Estimates, from a fitted model

Columns: ML-estimated melting point [K]; ML-estimated bulk modulus B [GPa]; ML-estimated heat of formation [eV/at.]; ML-estimated highest optical mode frequency [cm⁻¹]
Li2SbF5 is 695, 28, -2.76, 590
Yb26Ru8I9 is 1120, 34, -0.80, 170
K3LaCl6 is 939, 17, -2.43, 250
BeN2O6 is 491, 17, -0.81, 1700
LiSeSiAs is 1156, 47, -0.64, 490
Cs7Hg3Br13 is 668, 10, -1.53, 180
CdSiAg4O5 is 1145, 90, -1.16, 910
HoBr is 1441, 34, -1.53, 160
NdBiBr3Cl3 is 746, 23, -1.61, 260
KPrGeS4 is 1284, 26, -1.48, 420
Sr2Mg3Si2N6 is 1759, 120, -1.24, 910
La5Sb4 is 2086, 66, -1.26, 170
HfFe is 2116, 160, -0.29, 200
KReS4 is 865, 16, -0.67, 500
Ca2C7O16 is 739, 39, -1.82, 1800
HfCu2Ga is 1469, 140, -0.37, 200
Ti0.2Mo2.8 is 2592, 260, -0.04, 300
Na8HfO6 is 1469, 62, -2.09, 520
RbGaBr4 is 583, 11, -1.45, 270
cubic LaMn (space group Pm-3m) is 1158, 41, -0.01, 160
La0.998Y0.002 is 1199, 27, -0.02, 120
H2Pt12O25 is 1404, 210, -0.61, 1000
YbC is 1891, 100, -0.40, 790
YNi9Se2 (space group R-3m) is 1524, 150, -0.39, 300
triclinic LaPS4 (space group P-1) is 1331, 43, -1.33, 580
GeW2 is 2180, 270, 0.05, 300
Ga0.04Ge0.96 is 866, 69, 0.01, 300
CClP is 324, 7.4, 0.25, 1600
FeGaSbTe4 is 893, 30, -0.25, 230
RbZr2 is 1083, 23, 0.13, 200
Br9LuNd2 is 985, 26, -2.22, 200
RhIr2 is 2391, 320, 0.00, 220